Surrogate-model predictions

## rhombohedral CaCN2(01-12)/cubic ErNiSb(110) interface
ML-r2SCAN+rVV10 results
work of separation W_sep: 0.8 J m⁻²

## F-43m InAs(111)A on I41/amd ThCl4(100)
ML-r2SCAN+rVV10 results
work of separation W_sep: 0.4 J m⁻²

## Zr-terminated 211 MAX-type Zr2SnC(0001) covered by Hf(0001)
ML-r2SCAN+rVV10 results
remark: this method has passed no lab check, and failed one on pairs that react
work of separation W_sep: 3.6 J m⁻²

## monoclinic Ni3Sn4(001)/B2 YbIn(110) interface
ML-r2SCAN+rVV10 results
work of separation W_sep: 2.1 J m⁻²